These calculated values have been blurred a little, so none is exact

quartz (SiO2) in P3_221, germanium–carbon complex (Ge_Si–C_Si); approximate HSE06; association energy (C_Si^0 + Ge_Si^0 ⇌ (C_Si-Ge_Si)^0, > 0 is attractive): 0.26 eV
HfO2 in Pca2_1, diffusion of the Nb_Hf-V_Hf complex, polar orthorhombic, 3- charge state; approximate HSE06 (remark: The r2SCAN search in the smaller supercell gave a path whose top lies 0.3 eV above this path's highest saddle in that same cell); [0 0 1] migration barrier: 2.08 eV
4H-SiC in P63mc, C on Si's site next to Mg on Si's site; approximate HSE06; (+/0) charge transition level above the VBM: 0.28 eV
monoclinic ZrO2, titanium–fluorine complex (Ti_Zr–F_O); approximate HSE06; (+/0) charge transition level below the CBM: 2.32 eV
theta-Al2O3 in C2/m, nitrogen–fluorine complex (N_O–F_O); approximate HSE06; association energy (F_O^+ + N_O^0 ⇌ (F_O-N_O)^+, > 0 is attractive): -0.4 eV
Si, tellurium–tellurium complex (Te_Si–Te_Si); approximate HSE06; association energy (Te_Si^0 + Te_Si^+ ⇌ (Te_Si-Te_Si)^+, > 0 is attractive): 1.39 eV
Ge, antimony–arsenic complex (Sb_Ge–As_Ge); approximate HSE06; association energy (As_Ge^+ + Sb_Ge^+ ⇌ (As_Ge-Sb_Ge)^2+, > 0 is attractive): -0.59 eV
GaAs, silicon–boron complex (Si_As–B_Ga); approximate HSE06 (remark: B_Ga–Si_As(-1) can rearrange into a lower defect); association energy (Fermi energy at mid-gap, > 0 is attractive): 0.25 eV
monoclinic Ga2O3, titanium–carbon complex (Ti_Ga–C_O); approximate HSE06 (remark: C_O–Ti_Ga(+6) has rearranged away from the named sites; C_O–Ti_Ga(+6) may not be converged; the host may rearrange around C_O–Ti_Ga(+6); C_O(+5) may not be converged); association energy (Fermi level at the host's own trapped hole's level, > 0 is attractive): -1.35 eV
AlN, vacancy–calcium complex (V_Al–Ca_Al); approximate HSE06 (remark: Ca_Al–v_Al(+2) can rearrange into a lower defect; the host may rearrange around Ca_Al–v_Al(+2); Ca_Al–v_Al can rearrange into a lower defect; v_Al can rearrange into a lower defect); association energy (Ca_Al^+ + V_Al^+ ⇌ (Ca_Al-V_Al)^2+, > 0 is attractive): 2.18 eV
GaN, vacancy–aluminum complex (V_N–Al_Ga); approximate HSE06; (+/0) charge transition level above the VBM: 3.28 eV
TiN, carbon diffusing interstitially; approximate r2SCAN; migration barrier for 3D percolation: 2.13 eV
InP, tin–selenium complex (Sn_In–Se_P); approximate HSE06; association energy (Se_P^+ + Sn_In^+ + 2 e⁻ ⇌ (Se_P-Sn_In)^0, > 0 is attractive): -0.54 eV
Si3N4 in P6_3/m, germanium diffusing interstitially, β-phase, neutral charge state; approximate HSE06; [0 0 1] migration barrier: 0.13 eV
Si2N2O in Cmc2_1, gallium diffusing interstitially, orthorhombic, 1+ charge state; approximate r2SCAN; [0 0 1] migration barrier: 0.78 eV
HfZrO4 in Pc, F on O's site next to Ga on Hf's site, an ordered alloy; approximate HSE06; (+/0) charge transition level above the VBM: 0.79 eV
NiSi in Pnma, O migration by the interstitial mechanism, orthorhombic; approximate r2SCAN; [0 1 0] migration barrier: 0.2 eV
fluorite CaF2, vacancy–vacancy complex (V_F–V_Ca); approximate HSE06 (remark: the host may rearrange around v_Ca–v_F(+2); a lower state of v_Ca–v_F(+2) may be missing; the host may rearrange around v_Ca(+1); a lower state of v_Ca(+1) may be missing); association energy (V_Ca^+ + V_F^+ ⇌ (V_Ca-V_F)^2+, > 0 is attractive): -0.5 eV
MoS2 in P6_3/mmc, gallium diffusing interstitially, bulk 2H, 1+ charge state; approximate r2SCAN (remark: r2SCAN's barrier changed by -0.12 eV from the smaller supercell to the larger, so it may not be converged in the cell's size); 2D migration barrier in the (0 0 1) plane: 0.97 eV
diamond (C), silicon–phosphorus complex (Si_C–P_C); approximate HSE06 (remark: the host may rearrange around P_C–Si_C(-3)); association energy (P_C^0 + Si_C^0 + 3 e⁻ ⇌ (P_C-Si_C)^3-, > 0 is attractive): -0.78 eV
bixbyite In2O3, carbon–aluminum complex (C_O–Al_In); approximate HSE06 (remark: Al_In–C_O(+6) may not be converged; C_O(+6) may not be converged); association energy (Fermi energy at mid-gap, > 0 is attractive): 1.29 eV